Formula	Symmetry	Case	Theory	Remark	Result
Os-Cu-In compound Os₈Cu₃In	P4/mmm	-	ML-r²SCAN	-	estimated electronic band gap Eg with SOC included 0.00 eV
LiSnSbTe₃	P3m1	-	ML-r²SCAN+rVV10	-	hole effective mass along the c axis 0.50 m_0
cadmium gallium aluminum telluride (CdGaAlTe₄)	P1	interstitial cadmium	ML-r²SCAN+rVV10 with HSE06 band edges	further charges may be stable	trap depth Ec − Et (+1/0) 0.85 eV
BaSr₃Cd₄NiSn₁₀	Immm	-	ML-r²SCAN	-	ε2 at 0.5 eV excluding the intraband (Drude) term 66
K2WS4	Pnma	-	ML-r²SCAN+rVV10	-	constant-volume specific heat capacity at 298 K 0.411 kJ/(kg K)
scandium indium sulfide (ScInS₂)	R3m	-	ML-r²SCAN	-	bulk modulus (K) 42 GPa
Ni₃SiO₅	R-3m	-	ML-r²SCAN	-	paramagnetic Curie temperature θp -218 K
Zr-Tl-Zn-Au compound Zr₆TlZn₃Au₃	P2₁	-	ML-r²SCAN	-	44 component of the elastic stiffness tensor in Voigt notation 48.9 GPa